Q: What does ML-HSE give for Pb₂Bi₂S₅ (space group P-3m1, no. 164)?
A: The optical dielectric constant is 12.2.

Task: estimate the ML-HSE result for Mg₅ZnSiO₈ (space group R3, no. 146).
Answer: optical dielectric constant 2.93